Machine-learning estimates, not calculations

Crystal; Space group; System; Theory; Remark; Result
diamond (C); -; nearest-neighbor pair of substitutional Y on the C sublattice and a Ga_C substitution; ML-HSE06; shallow levels aren't counted; transition level above valence band (+2/+1) 0.2 eV
4H-SiC; P63mc; Mg at a site normally held by Si and substitutional Ge on the C site side by side; ML-HSE06; shallow levels aren't counted; ε(0/-1) referenced to the valence band edge 1.1 eV